Compound; Space group; Functional; Remark; Estimated optical absorption onset relative to Eg [eV]
AlCrVS4; Pm; ML-r2SCAN shifted to the HSE06 gap; -; 0.133
SrLaTlO4 (strontium lanthanum thallium oxide); Pca21, #29; ML-r2SCAN shifted to the HSE06 gap; -; 0.504
K4YTl3F16; P-1; ML-r2SCAN shifted to the HSE06 gap; -; 0.307
Cs8Rb2I5Cl5; Cmmm; ML-r2SCAN shifted to the HSE06 gap+SOC; -; 0.136
C7H6BNO2; P21/c, #14; ML-r2SCAN+rVV10 shifted to the HSE06 gap; -; 0.062
SmVO4 (samarium vanadium oxide); P21/c, #14; ML-r2SCAN shifted to the HSE06 gap; 4f levels left out; 0.102
Ca2CuBaF8 (calcium copper barium fluoride); P2/m, #10; ML-r2SCAN shifted to the HSE06 gap; -; 0.355
AgTlCuCl6 (silver thallium copper chloride); C2, #5; ML-r2SCAN+rVV10 shifted to the HSE06 gap; -; 0.080
Al4 Ca2 O1 S3 Se4; P1, #1; ML-r2SCAN+rVV10 shifted to the HSE06 gap; -; 0.236
Cs2Li2Ca3H10 (cesium lithium calcium hydride); I4/mmm, #139; ML-r2SCAN shifted to the HSE06 gap; -; 0.342
RaAg2NiF6 (radium silver nickel fluoride); P21/c, #14; ML-r2SCAN+U shifted to the HSE06 gap; -; 0.870
BaHo2SnTe5 (barium holmium tin telluride); I4/mcm, #140; ML-r2SCAN shifted to the HSE06 gap; 4f levels left out; 0.533
N21 P7 Rb7 Y1 Zn28; P-1, #2; ML-r2SCAN shifted to the HSE06 gap; -; 0.374
Cu2 F17 Rb2 Sr4 Y1; P-1, #2; ML-r2SCAN shifted to the HSE06 gap; -; 0.364
B5 Cu1 H12 N2 O4; P-1, #2; ML-r2SCAN+rVV10 shifted to the HSE06 gap; -; 0.302
Br1 Ca1 Cs1 I2; P4/mmm, #123; ML-r2SCAN+rVV10 shifted to the HSE06 gap; -; 0.257
FrCoF3; Imma; ML-r2SCAN+U shifted to the HSE06 gap; -; 0.820
BaTiOsO6 (barium titanium osmium oxide); P312, #149; ML-r2SCAN+U shifted to the HSE06 gap; -; 0.060
AgNbF6; R-3; ML-r2SCAN shifted to the HSE06 gap; -; 0.024
PH24C27BrO14; P-1; ML-r2SCAN+rVV10 shifted to the HSE06 gap; -; 0.038
Li2CeAg2Se4 (lithium cerium silver selenide); Cm, #8; ML-r2SCAN+rVV10 shifted to the HSE06 gap; -; 0.260
Ba4 Ge1 N4; P21/c, #14; ML-r2SCAN shifted to the HSE06 gap; -; 0.296
As1 Cu1 Li1 O4; Cm, #8; ML-r2SCAN shifted to the HSE06 gap; -; 0.082
Sr2FePO6; Fm-3m; ML-r2SCAN+U shifted to the HSE06 gap; -; 0.292